These calculated values have been blurred a little, so none is exact.

Result for AlP(110) on a CaNb2O6(010) substrate, approximate r2SCAN+rVV10 with HSE06 band edges level, VBO (AlP − CaNb2O6): about 3.57 eV.
Modelling Cu2ZnSnSe4(100) on an AlAs(100) substrate with approximate r2SCAN+rVV10 with HSE06 band edges, one finds that the VBO (Cu2ZnSnSe4 − AlAs) is 0.5 eV.
Approximate r2SCAN+rVV10 with HSE06 band edges predicts the VBO (AlInP2 − RbCaF3) for AlInP2(112) [zincblende (110)] on a RbCaF3(110) substrate to be 5.4 eV.
In the case of P-4m2 AlGaAs2(100) [zincblende (110)] on Fm-3m HoN(100) (remark: 4f levels left out), the VBO (AlGaAs2 − HoN) from approximate r2SCAN+rVV10 with HSE06 band edges is 0.4 eV.
Density functional theory with approximate r2SCAN+rVV10 with HSE06 band edges puts the VBO (GaN − SrZnF4) for hexagonal GaN(11-20) on a SrZnF4(001) substrate at about 3.24 eV.
The approximate r2SCAN+rVV10 with HSE06 band edges functional places the VBO (YCuS2 − ZnCl2) for Pnma YCuS2(100) on Pna21 ZnCl2(010) at 2.1 eV.
The short answer is that the approximate r2SCAN+rVV10 with HSE06 band edges VBO (Sc2O3 − BaSiF6) for Sc2O3(100) on a BaSiF6(10-10) substrate is about 4.26 eV.
Property: VBO (CaZn2As2 − BeSe); system: CaZn2As2(0001) on a BeSe(110) substrate; approximate r2SCAN+rVV10 with HSE06 band edges value: about 1.4 eV.
Going by approximate r2SCAN+rVV10 with HSE06 band edges, the VBO (CaCd2As2 − AcCl3) for CaCd2As2(0001) on an AcCl3(10-10) substrate should be 4.18 eV.
Approximate r2SCAN+rVV10 with HSE06 band edges | Ba2MgWO6(111) on a CdAs2(110) substrate | VBO (Ba2MgWO6 − CdAs2) | about -1.98 eV
With exchange and correlation described by approximate r2SCAN+rVV10 with HSE06 band edges, the VBO (SrMg2As2 − Si) for SrMg2As2(0001) on a Si(111) substrate is about -0.6 eV.
The VBO (CdTe − MgSe2) for CdTe(100) on a MgSe2(100) substrate, according to approximate r2SCAN+rVV10 with HSE06 band edges, is about 0.26 eV.
For cubic BN(100) on a monoclinic BiVO4(010) substrate, the approximate r2SCAN+rVV10 with HSE06 band edges VBO (BN − BiVO4) is about 0.32 eV.
The VBO (CeO2 − WSe2) for CeO2(111) on a WSe2(0001) substrate, according to approximate r2SCAN+rVV10 with HSE06 band edges, is -1.9 eV.
